ML-r2SCAN gives Al25 Ga1 Ti10 Y3 (Imm2) an electronic DOS at the Fermi energy of 0.369 per eV per atom.

ML-r2SCAN gives SPt3 (I4/mmm) an electronic DOS at the Fermi energy of 0.548 per eV per atom.